At the ML-HSE06+SOC level, the junction between Mg$_{0.375}$Cd$_{0.1875}$Zn$_{0.4375}$O and Al$_{0.0625}$Ga$_{0.9375}$N (substrate: GaN(0001)) (remark: this method failed a lab check) shows a conduction band offset E$_{c}$(second layer) − E$_{c}$(first layer) of 0.4 eV. At the ML-r2SCAN+rVV10 level, InGaSe$_{3}$(20$\bar{1}$) (space group C2/m) (from the bulk band edges) shows a valence band maximum below the vacuum level of 5.9 eV. At the ML-r2SCAN+rVV10 level, TaCoAs$_{2}$(010) (space group Pnma) shows a work function of 4.8 eV. At the ML-r2SCAN+rVV10 level, I4$_{1}$/amd Mo$_{2}$N(101) on P6$_{2}$22 CrSi$_{2}$(10$\bar{1}$0) (remark: this method failed a lab check) shows a W$_{sep}$ of 5.0 J m-2. According to ML-HSE06+SOC, the junction between In$_{0.1875}$Ga$_{0.8125}$As$_{0.625}$Sb$_{0.375}$ and GaAs$_{0.5625}$Sb$_{0.4375}$ (substrate: InP(001)) (remark: this method failed a lab check) has a conduction band offset E$_{c}$(second layer) − E$_{c}$(first layer) of 0.1 eV. At the ML-r2SCAN meta-GGA level, Al₃Cd₄GaCu₄Te₁₂ (space group P-1, #2) shows an isotopically pure average lattice thermal conductivity at 300 K (r2SCAN, BTE) of 2.9 W/mK. According to ML-r2SCAN meta-GGA, a neutral Mg vacancy in MgCu4Bi (space group F-43m) (Mg-rich) has a formation energy E$_{f}$ of 1.0 eV. According to ML-r2SCAN meta-GGA, CaHfCu2Si2 (space group P-3m1) has a plasma frequency ω$_{p}$ of 3.2 eV. According to ML-r2SCAN meta-GGA, Ba2Al5In5Ni3Mo (space group Cmc21) has a predicted E$_{g}$ of 0.0 eV. At the ML-r2SCAN+U level, Cs$_{2}$Mn(SO$_{4}$)$_{2}$·6H$_{2}$O (space group P2$_{1}$/c) (remark: without LO-TO splitting) shows a top zone-centre optical mode of 3592 1/cm. At the ML-r2SCAN with HSE06 band edges level, the $\mathrm{Y_{La}}$ defect in La$_{3}$YO$_{6}$ (space group Ia$\bar{3}$) (remark: further charges may be stable) shows a trap level E$_{t}$ − E$_{v}$ (+/0) of 0.5 eV. According to ML-r2SCAN meta-GGA, MnGa$_{15}$Bi$_{8}$P$_{8}$(100) (space group P1) has a work function of 4.6 eV.